* BaSr5Mg4 (P4/mmm): ML-DFT (r2SCAN) rms Fermi velocity 4.3 ×10⁵ m/s